Predictions of a model fitted to DFT (not calculations)

Calculations on the (01-13) surface of AlTi4N5 (space group P3m1) with ML-r2SCAN meta-GGA yield a surface energy of 1.88 J/m2.